Properties predicted by machine learning for real and hypothetical materials (not calculations):

With ML-r2SCAN+rVV10, we obtain for a-Sb0.26Te0.25S0.49 (remark: a learned potential made the glass) a formation energy of -0.07 eV/atom.